These calculated values have been blurred a little, so none is exact

approximate r2SCAN predicts that beryllium interstitial migration in corundum Al<sub>2</sub>O<sub>3</sub> (+2 charge state) has a barrier to long-range migration in three dimensions of 1.14 eV.

approximate r2SCAN predicts that indium interstitial migration in zircon-type HfSiO<sub>4</sub> (+1 charge state) has an energy barrier for migration along [0 0 1] of 0.34 eV.

approximate HSE06 predicts that phosphorus interstitial migration in ZnO (+3 charge state) (remark: In r2SCAN a form with the displaced host atom further from the guest, or the host further rearranged, lies up to 0.3 eV below the lowest compact form; At the lowest form or the saddle a carrier is only weakly bound, and spreads over much of the supercell) has a barrier to migration along the (0 0 1) plane of 1.09 eV.

approximate r2SCAN gives antimony interstitial migration in monoclinic ZrO<sub>2</sub> (-1 charge state) a barrier to migration along the (1 0 0) plane of 1.08 eV.

approximate r2SCAN predicts that migration of the Sn<sub>Ga</sub>–V<sub>Ga</sub> pair in GaP (-2 charge state) has a barrier to long-range migration in three dimensions of 2.61 eV.

approximate r2SCAN gives In migration by the interstitial mechanism in SiC in P63mc (4H, charge +1) a barrier to migration along the (0 0 1) plane of 3.27 eV.